Surrogate-model predictions for possibly hypothetical materials (not calculations).

ML-DFT-r2SCAN run on La9InSn2 (space group I-4m2) finished: plasma frequency = 2.39 eV
ML-DFT-r2SCAN run on Mg3AlZn9In3(21-30) (space group P6_3/mmc) finished: work function = 4.08 eV
ML-r²SCAN+rVV10 run on amorphous Hf0.64Sc0.19In0.17O0.728N0.728 (remark: a learned potential made the glass) finished: formation energy = -2.49 eV/atom
ML-r²SCAN+U and HSE06 run on MnFeV4O12 (space group C2) finished: electronic permittivity = 4.18
ML-r²SCANh run on NiTi2ZnO6 (space group Amm2) finished: static dielectric constant = 19.8
ML-DFT-r2SCAN run on amorphous (SiO2)0.862(La2O3)0.064(TiO2)0.074 (remark: a learned potential made the glass) finished: predicted gap with tail states = 3.72 eV
ML-DFT-r2SCAN run on CaTa2O6 (space group Pnma), at 300 K finished: isotopically pure lattice thermal conductivity = 5.8 W/(m K)
ML-DFT-r2SCAN run on Hf3GeSi (space group Cmmm) finished: bulk modulus = 149 GPa
ML-DFT-r2SCAN run on Rh2Sn5 (space group P-3m1) finished: shear modulus = 35.5 GPa
ML-DFT-r2SCAN run on largely disordered OsPb on amorphous ZrO2 (remark: a learned potential made the glass; this method failed a lab check) finished: effective work function = 4.13 eV
ML-RPBE run on YbNiInAl(001) (space group Pnma) finished: adsorption energy of OH by RPBE = -1.54 eV
ML-BEEF-vdW, on RPBE's structures run on Ru2ReMg(001) (space group P4/mmm) finished: adsorption energy of H by BEEF-vdW = -0.48 eV
ML-HSE06 with spin–orbit coupling run on Ga0.6875Al0.3125N/Ga0.75In0.25N heterostructure, pseudomorphic on GaN(0001) (remark: this method failed a lab check) finished: electron barrier from the first layer into the second = -1.03 eV
ML-r²SCAN+rVV10 run on amorphous Zr38Si32La30 oxide (remark: a learned potential made the glass) finished: Young's modulus = 93 GPa
ML-DFT-r2SCAN run on Ca6CN2(210) (space group P4_2/mnm) finished: surface energy = 0.71 J/m2
ML-DFT-r2SCAN run on crystalline MoTaN2 on an a-Al2O3 substrate (remark: a learned potential made the glass; this method failed a lab check) finished: effective work function = 4.86 eV
ML-r²SCAN with HSE06's shift run on amorphous NbON (remark: a learned potential made the glass; this method failed a lab check) finished: predicted Tauc gap = 3.05 eV
ML-r²SCAN+rVV10 with HSE06 band edges run on B(10-11) covered by Bi2O2Te(101) finished: valence offset (film less substrate) = -0.61 eV
ML-r²SCAN+rVV10 run on BL InSeBr (remark: this method failed a lab check) finished: work of separation = 0.204 J/m²
ML-r²SCAN+rVV10 run on ZnO(10-10)/MnTe(0001) interface (remark: this method failed a lab check) finished: work of separation = 0.69 J/m²
ML-r²SCAN+rVV10 run on amorphous Ge3Sb16Te81 (remark: a learned potential made the glass) finished: formation energy = 0.07 eV/atom
ML-r²SCAN+rVV10 run on 1L-h-BN in contact with Tl(0001) finished: unrelaxed work of separation = 0.28 J/m²
ML-PBEsol with spin–orbit coupling run on Y2FeB (space group R3m) finished: resistivity at 300 K = 68 μΩ cm
ML-RPBE run on MnAl2Si(0001) (space group P6_3/mmc) finished: adsorption energy of H by RPBE = -0.43 eV